Estimates for ideal, clean interfaces

At the ML-r2SCAN+rVV10 level, hexagonal Co(10-10) on cubic Ge(100) (remark: this method failed a lab check: work of separation) shows a work of separation of 3.1 J/m². At the ML-r2SCAN+rVV10 level, Im-3m K(111) on P63/mmc Be(0001) shows a work of separation of 1.2 J/m². According to ML-r2SCAN+rVV10, rhombohedral perovskite LaCuO3(01-12) on face-centered cubic Pt(100) has a work of separation of 3.1 J/m². According to ML-r2SCAN+rVV10, monoclinic TiS3(10-1) on orthorhombic LaYO3(100) has a work of separation of 0.8 J/m². According to ML-r2SCAN+rVV10, Fm-3m PaN(100) on R-3 SbI3(01-12) (remark: this method failed a lab check: work of separation) has a work of separation of 1.7 J/m². According to ML-r2SCAN+rVV10, tetragonal ZrS(001) on bcc Cs(110) has a work of separation of 0.5 J/m². At the ML-r2SCAN+rVV10 level, Fm-3m TaN(100) on P-3m1 MgO2H2(0001) (remark: this method failed a lab check: work of separation) shows a work of separation of 0.5 J/m². At the ML-r2SCAN+rVV10 level, Cmc21 Sr2Nb2O7(010) on F-43m BP(110) shows a work of separation of 0.4 J/m².